# Learned estimates of DFT results

1. amorphous Mo77Si23 oxide: ML-r2SCAN+rVV10 (remark: a learned potential made the glass) mass density 4.09 g/cm³
2. β-Al0.5In0.25Ga1.25O3/β-AlGaO3 on β-Al0.75Ga1.25O3(010): an ML model of a dielectric-dependent hybrid+SOC (remark: this method failed a lab check) valence band step from β-AlGaO3 to β-Al0.5In0.25Ga1.25O3 0.15 eV
3. MgNiP4O12 (space group C2/c): ML-r2SCAN+U incompressibility 71 GPa
4. TiHf2Se6 (space group C2/c): ML-r2SCAN+rVV10 hole eff. mass 0.48 m_0
5. a-Co53Ta17Fe15B15 (at.%): ML-r²SCAN (remark: a learned potential made the glass) ΔE_f 0.00 eV/atom
6. Co2AlSi2(11-20) [P-3m1] on top of TmMg(110) [Pm-3m]: ML-r2SCAN+rVV10 (remark: this method failed a lab check) work of separation W_sep 3.09 J/m^2
7. Al0.0625Ga0.9375As0.8125Sb0.1875–AlAs0.3125Sb0.6875 heterointerface, pseudomorphic on InP(001): ML-HSE06+SOC (remark: this method failed a lab check) valence band step from AlAs0.3125Sb0.6875 to Al0.0625Ga0.9375As0.8125Sb0.1875 0.09 eV
8. bilayer CuC2NH2Br: ML-r2SCAN+rVV10 (remark: this method failed a lab check) ideal work of separation 0.269 J/m^2
9. film of Os on CdSe(0001): ML-r²SCAN specific interfacial energy 1.94 J/m^2
10. monoclinic Ba2CoSi2O7, Ta at the Co position: ML-r2SCAN with HSE06 band edges (remark: further charges may be stable) (0/+) thermodynamic transition level above the valence band edge 3.72 eV
11. amorphous SiO2/HfO2 with a mixed-oxide dipole layer (75% Pm, 25% In): ML-r²SCAN (remark: a learned potential made the glass; this method failed a lab check; the HfO2 is largely crystalline) V_t shift -0.462 V
12. BaPd2S4 (space group P21/m), (100) surface, from the bulk band edges: ML-HSE06 valence band maximum below the vacuum level 5.71 eV
13. sodium bismuth indium sulfide (Na2BiInS4) (space group Pnma): ML-r2SCAN+rVV10 formation enthalpy -0.94 eV/atom
14. In0.0625Al0.0625Ga0.875Sb–InP heterointerface, pseudomorphic on GaSb(001): ML-HSE06+SOC (remark: this method failed a lab check) conduction band step from In0.0625Al0.0625Ga0.875Sb to InP -0.44 eV
15. Mg6Be(SH)S6I (space group Cm): ML-r2SCAN+rVV10 modulus of elasticity in shear 15.9 GPa
16. monolayer Bi2Se3 on Ru(0001): ML-r2SCAN+rVV10 with HSE06 band edges (remark: this method failed a lab check) barrier height Φ_Bn -0.78 eV